MgS4Sc2 [Pnma] / ML-r²SCAN+rVV10 / formation energy per atom: -2.03 eV/atom
Al2Ca3GeN2O3 [P21] / ML-DFT-r2SCAN / modulus of elasticity in shear: 59 GPa
Cu8GaSi8Y7 (100) [Amm2] / ML-DFT-r2SCAN / E_surf: 1.55 J m⁻²
H18N16P2 [P-1] / ML-r²SCAN+rVV10 / effective mass of holes: 7.7 m0
Na2O8Sr7 [P-3m1] / ML-DFT-r2SCAN (remark: without LO-TO splitting) / highest-frequency Γ mode without LO–TO splitting: 471 cm-1
PtZr [Cmcm], Pt_Zr + Zr_Pt antisite pair, charge: 0 / ML-DFT-r2SCAN / close anti-site pair energy: 4.50 eV
Br7Cl14Cu3K3Zr3 [Pmn21] / ML-DFT-r2SCAN (remark: without LO-TO splitting) / highest-frequency Γ mode without LO–TO splitting: 356 cm-1
Ag (001)–SiO2 (001) (α-cristobalite type) interface / ML-r²SCAN+rVV10 with HSE06 band edges / n-SBH: 3.43 eV